ML-r2SCAN+rVV10 predicts that Fr5BiSe4 (C2/m) has an electron effective mass of 0.78 m_e.
ML-DFT-r2SCAN gives Co1 Mn2 Pd3 Pt1 Rh3 (P2$_{1}$/m, no. 11) an estimated bandgap energy of 0.00 eV.
ML-r2SCAN+U predicts that Al1 Cr4 Li1 O8 (P1, no. 1) has a hole effective mass m$_{h}$* of 10.0 m_e.
ML-DFT-HSE06 predicts that Sn1 Sr5 Te6 (C2/m, no. 12) has an estimated bandgap energy of 2.49 eV.
ML-DFT-HSE06 predicts that a Nb atom occupying a Mo lattice site (Nb$_\text{Mo}$) in Mo1 Te2 (P6$_{3}$/mmc, no. 194) (remark: further charges may be stable) has a (-1/0) charge transition level above the VBM of 0.17 eV.
ML-DFT-r2SCAN predicts that the (01$\bar{1}$5) facet of ordered Na$_{0.5}$Li$_{0.5}$F (R$\bar{3}$m, no. 166) has a VBM depth below vacuum of 7.50 eV.
ML-r2SCAN with HSE06 band edges predicts that Sn on the K site (Sn$_\text{K}$) in Cd1 K2 Sn1 Te4 (I$\bar{4}$2m, no. 121) (remark: further charges may be stable) has a (0/+1) charge transition level above the VBM of 0.94 eV.
ML-DFT-r2SCAN gives the Ir impurity in Pt at T = 850 K a free energy of solute segregation to grain boundaries of 0.05 eV.
ML-r2SCAN+rVV10 gives Br6 Fr2 K1 Y1 (Fm$\bar{3}$m, no. 225) a hole effective mass m$_{h}$* of 2.39 m_e.
ML-DFT-r2SCAN predicts that B4 C1 N3 Rb1 (Pmma, no. 51) has a hole effective mass m$_{h}$* of 0.73 m_e.
ML-DFT-r2SCAN gives melt-quenched amorphous Co$_{73}$Ca$_{27}$ (remark: a learned potential made the glass; the modulus is about 15% above a fully relaxed glass's) a Young's modulus of elasticity of 63 GPa.
ML-DFT-r2SCAN gives MoPd in contact with ZrO$_{2}$, interfacial oxygen 2 nm⁻² (remark: a learned potential made the glass) an unrelaxed work of adhesion of 2.61 J m-2.
an ML model of a dielectric-dependent hybrid+SOC gives the junction between LaLu0.75Al0.25O3 and BiSc0.75Al0.25O3, coherently strained to (001)-oriented Sr0.5Pb0.5SnO3 (remark: this method failed a lab check) a conduction-band offset (BiAl$_{0.25}$Sc$_{0.75}$O$_{3}$ minus LaAl$_{0.25}$Lu$_{0.75}$O$_{3}$) of -2.68 eV.
ML-r2SCAN+rVV10 with HSE06 band edges predicts that a hexagonal VB$_{2}$(10$\bar{1}$1)/cubic CdF$_{2}$(110) Schottky contact, lattice match 2 (remark: this method failed a lab check) has an electron Schottky barrier of 0.42 eV.
ML-DFT-r2SCAN gives Ca1 O10 Re1 Ta3 (Pnma, no. 62) a plasma energy of 0.99 eV.
ML-DFT-r2SCAN predicts that crystalline BeN in contact with HfO$_{2}$ (remark: a learned potential made the glass; this method failed a lab check) has an effective work function (EWF) of 3.96 eV.